Estimates for ideal, clean interfaces

formula	functional	work of separation [J/m²]
IrO₂(110)/TiN(100) junction	ML-estimated r2SCAN+rVV10	2.7